Estimates from a network trained on simulations for possibly hypothetical materials (not first-principles results).

According to ML-r²SCAN+rVV10, a dilute solid solution of aluminum in antimony [R-3m, No. 166] has a solution energy E_sol (elemental solute reference) of 0.3 eV.